Values estimated by a neural network for materials that may not exist (not calculations):

Nb-Mo compound Nb3Mo13 (space group Pm-3m, no. 221); ML-DFT (LDA); estimated bandgap: 0.0 eV
Al2C (space group P-3m1); ML-DFT-r2SCAN; estimated bandgap: 0.0 eV